Estimates for ideal, clean interfaces

Compound & Theory & Remark & Work of separation per unit area [J m⁻²] \\
\hline
I4/mcm Mo2B(101) on R-3m Ti5Al2C3(0001) & ML-predicted r2SCAN+rVV10 & - & 4.73 \\
lead chlorofluoride (001) (P4/nmm) on an InGaO$_{3}$(11$\bar{2}$0) (P6$_{3}$/mmc) substrate & ML-predicted r2SCAN+rVV10 & - & 0.88 \\
Pm-3m CoAl(110) on Ia-3 Pr2O3(110) & ML-predicted r2SCAN+rVV10 & this method failed a lab check: work of separation & 1.59 \\
Pa-3 PdAs2(100) on Fm-3m Pd(110) & ML-predicted r2SCAN+rVV10 & - & 3 \\
Zr$_{5}$Si$_{3}$(10$\bar{1}$0) (P6$_{3}$/mcm) on a Mo$_{2}$GaC(0001) (P6$_{3}$/mmc) substrate & ML-predicted r2SCAN+rVV10 & - & 4.97 \\
P63/mmc NbSe2(0001) on P-3m1 TiTe2(0001) & ML-predicted r2SCAN+rVV10 & - & 0.34 \\
rhodium silicide (110) (P2$_{1}$3) on a V$_{3}$S(110) (I$\bar{4}$2m) substrate & ML-predicted r2SCAN+rVV10 & - & 2.94 \\
PdCu$_{3}$(100) (Pm$\bar{3}$m) on a dicobalt silicide (100) (Pnma) substrate & ML-predicted r2SCAN+rVV10 & - & 3.71 \\
Fm-3m ZrN(100) on Im-3m K(100) & ML-predicted r2SCAN+rVV10 & - & 0.46 \\
titanium aluminide (001) (P4/mmm) on a HgIn(01$\bar{1}$2) (R$\bar{3}$m) substrate & ML-predicted r2SCAN+rVV10 & - & 3.03 \\
Pm-3m YMg(100) on Pm-3m BaZrO3(100) & ML-predicted r2SCAN+rVV10 & this method failed a lab check: work of separation & 1.78 \\
I4/mmm WSi2(001) on Pnma Rb2ZnCl4(001) & ML-predicted r2SCAN+rVV10 & this method failed a lab check: work of separation & 0.4 \\
PtTe(0001) (R$\bar{3}$m) on an yttrium tantalate (010) (P2/c) substrate & ML-predicted r2SCAN+rVV10 & this method failed a lab check: work of separation & 0.41 \\
strontium(10$\bar{1}$0) (P6$_{3}$/mmc) on a dysprosium dihydride (110) (Fm$\bar{3}$m) substrate & ML-predicted r2SCAN+rVV10 & - & 0.92 \\
palladium disulfide (001) (Pbca) on a lanthanum copper oxysulfide (001) (P4/nmm) substrate & ML-predicted r2SCAN+rVV10 & - & 1.04 \\
NaHoS$_{2}$(10$\bar{1}$4) (R$\bar{3}$m) on a manganese(II) fluoride (100) (P4$_{2}$/mnm) substrate & ML-predicted r2SCAN+rVV10 & - & 0.6 \\